Machine-learning estimates for materials that may not exist (not first-principles results)

K2NaAg3Po3 in P63/mmc
functional: ML-r2SCAN+rVV10
formation energy with spin-orbit coupling: -0.52 eV/atom

HfTa2Cu9 in I4/mmm
functional: ML-r2SCAN
formation energy with spin-orbit coupling: 0.03 eV/atom